ML estimates

crystal; symmetry; system; method; remark; result
V3MoO20As4; No. 3; -; ML-r2SCAN+rVV10; -; mean electron effective mass 7 m_e
K on SiGe(110); -; -; ML-r²SCAN; -; interface energy 0.4 J/m²
bilayer ThSe3; -; -; ML-r2SCAN+rVV10; this method failed a lab check; work of separation 0.28 J/m²
CdRuSb; No. 64; (110) facet; ML-r2SCAN+rVV10; -; surface energy 1.1 J/m2